Surrogate-model predictions

| Formula | System | Method | Remark | Thermodynamic charge transition level (0/-1) from the valence band [eV] |
|---|---|---|---|---|
| monoclinic HfO2 | Fe_Hf-Re_Hf complex | ML-predicted HSE06 | shallow levels aren't counted | 3.19 |